# Output of a DFT surrogate for materials that may not exist

Sr2PaCuBi4 (#10)
functional: ML-hybrid DFT (HSE06)
estimated electronic band gap: 0.00 eV

TaSi4N7 (#186)
functional: an ML model of an optimally tuned hybrid with spin-orbit coupling
estimated electronic band gap: 3.31 eV

AgScHfS4 (Pm)
functional: ML-hybrid DFT (HSE06)
estimated electronic band gap: 1.70 eV

Be4AgBi2F14 (#12)
functional: ML-hybrid DFT (HSE06)
estimated electronic band gap: 2.47 eV

SiIrPd2 (Pnma)
functional: ML-hybrid DFT (HSE06)
estimated electronic band gap: 0.00 eV

BeSnAs2 (#122)
functional: ML-G0W0 with spin-orbit coupling
estimated electronic band gap: 1.34 eV

Nd2Si2O5Te2 (#64)
functional: ML-hybrid DFT (HSE06)
remark: 4f levels left out
estimated electronic band gap: 2.43 eV

NaRhSe2 (#166)
functional: ML-G0W0 with spin-orbit coupling
estimated electronic band gap: 1.30 eV

C8H16F2S2Se (#15)
functional: ML-hybrid DFT (HSE06)
estimated electronic band gap: 3.78 eV

Sr2CoScO5 (P21)
functional: ML-hybrid DFT (HSE06)
estimated electronic band gap: 3.25 eV

Ta2SiHg2Te5 (#41)
functional: ML-hybrid DFT (HSE06)
estimated electronic band gap: 0.18 eV

Hf3Th5Zr2O20 (P2/c)
functional: ML-HSEsol
estimated electronic band gap: 5.71 eV

SrZnGa2S5 (Cm)
functional: ML-GW (G0W0@r²SCAN)
estimated electronic band gap: 3.59 eV

Cs2SnCl6 (Fm-3m)
functional: an ML model of an optimally tuned hybrid with spin-orbit coupling
estimated electronic band gap: 5.92 eV

La2Co2AlC (#71)
functional: ML-hybrid DFT (HSE06)
estimated electronic band gap: 0.00 eV

ErAg8Al7Te16 (#82)
functional: ML-HSEsol
remark: 4f levels left out
estimated electronic band gap: 2.11 eV

CaSc22Cu7AgS38 (F-43m)
functional: ML-hybrid DFT (HSE06)
estimated electronic band gap: 1.80 eV

K2HfMo3Se6S2 (P-6m2)
functional: ML-hybrid DFT (HSE06)
estimated electronic band gap: 1.49 eV

BiSnF5 (P21)
functional: ML-hybrid DFT (HSE06)
estimated electronic band gap: 4.67 eV

Mn3Ga (I4/mmm)
functional: ML-hybrid DFT (HSE06)
estimated electronic band gap: 0.00 eV

Tl24La7NbSb16O48 (Cm)
functional: ML-hybrid DFT (HSE06)
estimated electronic band gap: 0.78 eV

Rb2AgEuCl6 (#225)
functional: ML-hybrid DFT (HSE06)
estimated electronic band gap: 1.17 eV

Zn20Ge2Si18PN39 (#1)
functional: an ML model of an optimally tuned hybrid with spin-orbit coupling
estimated electronic band gap: 4.33 eV

Sn5(PO4)6 (R-3)
functional: ML-hybrid DFT (HSE06)
estimated electronic band gap: 5.25 eV